compound & symmetry & system & theory & remark & result \\
\hline
LiHF2(101) surface & Pnnm, no. 58 & from the bulk band edges & ML-HSE06 & - & VBM depth below vacuum 10.42 eV \\
amorphous tin-gallium-arsenic-selenium (10 at.% Sn, 9 at.% Ga, 23 at.% As and 58 at.% Se) & - & - & ML-r2SCAN+rVV10 & a learned potential made the glass & formation energy per atom -0.23 eV per atom \\
FeTiY2Si2 & P4/nmm, no. 129 & - & ML-r2SCAN, quasi-harmonic to first order & - & average linear CTE at 300 K (r2SCAN) 9.2 ×10⁻⁶ K⁻¹ \\
MnMg3Te4 & P-4m2, no. 115 & - & ML-HSE06 & - & electronic dielectric constant 5.22 \\
Co4Sr3Ba3I12F12 & Pn-3m, no. 224 & - & ML-r2SCAN and r2SCAN+rVV10 & - & electronic dielectric constant 4.63 \\
amorphous Zn16W16Te1.3O66.7 & - & - & ML-r²SCAN & a learned potential made the glass & static relative permittivity εr 11.4 \\
Fm-3m LiI(100) on I41/amd CaCrO4(100), fit 2 & - & - & ML-r2SCAN+rVV10 with HSE06 band edges & - & VBO (LiI − CaCrO4) 2.57 eV \\
amorphous cobalt-tantalum-boron (72 at.% Co, 13 at.% Ta and 15 at.% B) & - & - & ML-r²SCAN & a learned potential made the glass & ρ 10.33 g cm⁻³ \\
C11H11CaNO7 & P-1 & - & ML-r²SCAN & - & bulk elastic modulus 21.6 GPa \\
Co3HoO6 & C2/m, no. 12 & - & ML-r2SCAN+U & - & static dielectric constant ε0 10.9 \\
AlTi3N2 MAX phase(10-10) surface & - & - & an ML model of the study of adsorption in HSE06 (starting from r2SCAN's structures) & - & hybrid-DFT (HSE06) adsorption energy for *N -1.80 eV \\
cubic AlP(100) deposited on cubic CsF(100) & - & - & ML-r2SCAN+rVV10 with HSE06 band edges & - & VBO (AlP − CsF) 4.22 eV \\
Pd10Mo2AgTa3Y2 & I4/mmm, no. 139 & - & ML-r²SCAN & - & bulk resistivity at room temperature 23.5 μΩ-cm \\
La2SrSe4 & I-42d, no. 122 & neutral vacancy on the strontium sublattice, Sr-rich & ML-r2SCAN+rVV10 & - & formation enthalpy 6.71 eV \\
amorphous titanium-germanium-arsenic-selenium (5 at.% Ti, 35 at.% Ge, 25 at.% As and 35 at.% Se) & - & - & ML-r²SCAN & a learned potential made the glass & static relative permittivity εr 17.3 \\
Be2BaNa2F8 & R-3m, no. 166 & - & ML-r²SCAN & - & CBM effective mass 0.58 m₀ \\